Estimates for ideal, clean interfaces

[surrogate r2SCAN+rVV10] strontium hafnate (010) covered by rhombohedral copper aluminum oxide (01-12): ideal work of separation = 1.77 J/m²
[surrogate r2SCAN+rVV10] La2BiO2(103) covered by Gd2BiO2(103): ideal work of separation = 1.65 J/m²